Surrogate-model predictions

According to estimated HSE06 hybrid DFT, Ar diffusing interstitially in zircon-type HfSiO4 [I4_1/amd, #141] (q=0) has a migration barrier of 0.16 eV.
At the estimated HSE06 hybrid DFT level, Sc on Zn's site next to interstitial Zn in wurtzite ZnO [P63mc] (remark: shallow levels aren't counted) shows a (3+/+) thermodynamic transition level below the conduction band edge of 0.33 eV.
According to ML-predicted HSE06 hybrid DFT, the K–Y complex (K_i–Y_Al) in alpha-Al2O3 has a complex binding energy for (Y_Al-K_i)^+ from Y_Al^0 + K_i^+ (positive = bound) of 0.17 eV.
According to surrogate r2SCAN meta-GGA, vacancy-mediated Al diffusion on the Nb sublattice in bcc Nb [Im-3m, #229] has a migration barrier of 1 eV.
According to estimated r2SCAN meta-GGA, O diffusing interstitially in ordered zinc-blende SiGe [F-43m, #216] (q=-2) has a migration barrier of 1.76 eV.
At the surrogate HSE06 hybrid DFT level, the Be–O complex (Be_i–O_C) in cubic diamond (C) shows a complex binding energy for (O_C-Be_i)^- from O_C^- + Be_i^0 (positive = bound) of 4.25 eV.
According to ML-estimated HSE06 hybrid DFT, Ca on In's site next to N on O's site in bixbyite In2O3 [Ia-3] has a complex binding energy for (Ca_In-N_O)^3+ from Ca_In^- + N_O^4+ (positive = bound) of 1.99 eV.
At the ML-estimated r2SCAN meta-GGA level, vacancy-mediated Li diffusion on the Ga sublattice in wurtzite GaN [P6_3mc, #186] (q=-5) shows a migration barrier of 1.93 eV.
According to surrogate HSE06 hybrid DFT, the F–Cl complex (F_O–Cl_O) in wurtzite BeO (remark: shallow levels aren't counted) has a (0/2−) thermodynamic transition level above the valence band edge of 8.21 eV.
At the ML-HSE06 hybrid DFT level, the Na–Ca complex (Na_i–Ca_Si) in low quartz (SiO2) shows a complex binding energy for (Ca_Si-Na_i)^2+ from Ca_Si^+ + Na_i^+ (positive = bound) of 0.18 eV.
At the ML-predicted HSE06 hybrid DFT level, the Cl–Hf complex (Cl_i–Hf_Cd) in cubic CdTe shows a complex binding energy for Fermi level at the conduction band minimum (positive = bound) of 0.78 eV.
At the ML-r2SCAN meta-GGA level, W diffusing interstitially in β-Ga2O3 [C2/m, #12] (q=+1) shows a migration barrier of 1.01 eV.
At the ML-estimated HSE06 hybrid DFT level, the I–I complex (I_P–I_P) in zinc-blende GaP (remark: shallow levels aren't counted) shows a (2+/0) thermodynamic transition level above the valence band edge of 1.9 eV.
According to ML-estimated HSE06 hybrid DFT, the Ta–Se complex (Ta_Sn–Se_O) in cassiterite (SnO2) has a complex binding energy for neutral defects (positive = bound) of -0.02 eV.
According to estimated HSE06 hybrid DFT, Cl on Si's site next to interstitial Fe in diamond cubic Si [Fd-3m] (remark: shallow levels aren't counted) has a (+/0) thermodynamic transition level above the valence band edge of 0.84 eV.
According to surrogate HSE06 hybrid DFT, the W–La complex (W_Zr–La_Zr) in m-ZrO2 (remark: shallow levels aren't counted) has a (−/2−) thermodynamic transition level above the valence band edge of 4.96 eV.
At the surrogate HSE06 hybrid DFT level, vanadium at an interstitial site paired with Fe substituting for Si in beta-Si3N4 shows a complex binding energy for neutral defects (positive = bound) of 4.78 eV.
At the ML-estimated HSE06 hybrid DFT level, the Te–N complex (Te_C–N_Si) in 3C-SiC (remark: shallow levels aren't counted) shows a (2+/+) thermodynamic transition level above the valence band edge of 1.53 eV.
At the ML-estimated r2SCAN meta-GGA level, Co diffusing interstitially in zinc-blende ZnS [F-43m, #216] (q=+2) shows a migration barrier of 0.52 eV.
At the ML-estimated HSE06 hybrid DFT level, the Sn–Be complex (Sn_In–Be_In) in ZnGaInO4 [P2/m, #10] (alloy in an ordered configuration) (remark: shallow levels aren't counted) shows a (+/0) thermodynamic transition level above the valence band edge of 0.45 eV.
According to ML-predicted HSE06 hybrid DFT, Zn diffusing interstitially in rutile TiO2 [P4_2/mnm, #136] (q=0) has a migration barrier of 0.77 eV.
At the estimated HSE06 hybrid DFT level, the I–Ge complex (I_O–Ge_Zr) in ZrHfO4 [Pc, #7] (alloy in an ordered configuration) shows a complex binding energy for (Ge_Zr-I_O)^3+ from Ge_Zr^0 + I_O^3+ (positive = bound) of 1.36 eV.
At the ML-predicted r2SCAN meta-GGA level, W diffusing interstitially in tetragonal TiSrO3 [I4/mcm, #140] (q=+4) shows a migration barrier of 2.77 eV.
At the ML-estimated HSE06 hybrid DFT level, N diffusing interstitially in monoclinic HfO2 [P2_1/c, #14] (q=-3) shows a migration barrier of 2.27 eV.